Estimated by a model fitted to DFT

Task: estimate the ML-estimated HSE06 result for the Ba_Al-S_As complex in zinc-blende AlAs.
Answer: binding energy (positive if they attract) (between neutral defects) 2.42 eV